Machine-learning estimates, not calculations

Crystal; Functional; Remark; Work of separation [J m⁻²]
Pt3Si(10-1) (C2/m) on top of TaN(10-11) (P-62m); surrogate r2SCAN+rVV10; -; 3.07
Au(001) bonded to quartz-structured GeO2(0001); surrogate r2SCAN+rVV10; this method failed a lab check: a work of adhesion's change between two substrates; 0.43
Immm V3B4(001) on Cmc21 Ag2GeS3(100); surrogate r2SCAN+rVV10; this method failed a lab check: work of separation; 2.29
Re(0001) bonded to TiSi-terminated Ti5Si3(10−11); surrogate r2SCAN+rVV10; this method has passed no lab check, and failed one on pairs that react; 3.97
YPt2(111) (Fd-3m) on top of MoO2(010) (P2_1/c); surrogate r2SCAN+rVV10; -; 3.46
VH2(111) (Fm-3m) on top of TaMoN(001) (P4/nmm); surrogate r2SCAN+rVV10; -; 1.65
Tb(0001) (P6_3/mmc) on top of LiPd(10-10) (P-6m2); surrogate r2SCAN+rVV10; -; 3.34
RbTmO2(0001) (R-3m) on top of MgAl2O4(111) (Fd-3m); surrogate r2SCAN+rVV10; -; 1.16
Cr(110) (Im-3m) on top of LaAlO3(11-20) (R-3c); surrogate r2SCAN+rVV10; this method failed a lab check: work of separation; 1.95
V3Ge(110) (Pm-3n) on top of PtIn2(110) (Fm-3m); surrogate r2SCAN+rVV10; -; 3.26
LaS(100) (Fm-3m) on top of Co2MnAl(111) (Fm-3m); surrogate r2SCAN+rVV10; -; 2.18
Cmcm ZrTe5(010) on Cmcm TiSi2(021); surrogate r2SCAN+rVV10; -; 0.61
NbSb2(20-1) (C2/m) on top of HfO2(100) (Pca2_1); surrogate r2SCAN+rVV10; this method failed a lab check: work of separation; 0.79
Fddd RuGa2(001) on Pm-3m KMgF3(100); surrogate r2SCAN+rVV10; -; 0.57
Ir2P(111) (Fm-3m) on top of YB6(111) (Pm-3m); surrogate r2SCAN+rVV10; -; 2.76
BaTiO3(100) (P4mm) on top of AlAs(110) (F-43m); surrogate r2SCAN+rVV10; -; 0.97